Surrogate-model predictions

Within surrogate r2SCAN+rVV10, tetragonal VNi3(101) on top of tetragonal WB(001) is found to have an ideal work of separation of 5.26 J/m2. a Be(0001)/PtSi(011) stack was studied in surrogate r2SCAN+rVV10 (remark: this method has passed no lab check, and failed one on pairs that react), where its ideal work of separation equals 2.13 J/m2. Within surrogate r2SCAN+rVV10, tetragonal Ta4N5(100) on top of fcc Al(100) is found to have an ideal work of separation of 1.91 J/m2. Within surrogate r2SCAN+rVV10, Fm-3m Au(111) on P4/nmm SmSF(001) (remark: this method failed a lab check: work of separation) is found to have an ideal work of separation of 0.81 J/m2.